Surrogate-model predictions for known or invented materials.

1. Cu3Al(100) [Pmmn] on MgO(11-20) [P6_3mc]: ML-r2SCAN+rVV10 (remark: this method failed a lab check) work of separation 1.30 J/m2